Estimated by a model fitted to DFT

Formula  Functional  Remark  Result
Na (110)/MoC (10−10) interface  estimated r2SCAN+rVV10  this method has passed no lab check, and failed one on pairs that react  work of interfacial separation per unit area 1.78 J/m^2
film of cubic Mo3Ge (100) on monoclinic Ta2Te3 (20-1)  estimated r2SCAN+rVV10  -  interface separation energy 1.57 J/m^2
film of hcp Os (10-11) on cubic GaAs (110)  estimated r2SCAN+rVV10  this method failed a lab check: work of separation  interface separation energy 3.17 J/m^2
film of orthorhombic PdF4 (010) on monoclinic Al2O3 (100)  estimated r2SCAN+rVV10  -  interface separation energy 0.55 J/m^2
film of tetragonal CoSn2 (110) on D03 Fe3Al (111)  estimated r2SCAN+rVV10  -  interface separation energy 3.52 J/m^2
film of hexagonal Ti3Se4 (10-10) on Chevrel-phase Mo3Te4 (01-12)  estimated r2SCAN+rVV10  -  interface separation energy 1.28 J/m^2
film of rhombohedral AgInO2 (01-12) on tetragonal FeF2 (110)  estimated r2SCAN+rVV10  -  interface separation energy 1.42 J/m^2
film of tetragonal FePt (001) on rock-salt ThP (100)  estimated r2SCAN+rVV10  -  interface separation energy 3.3 J/m^2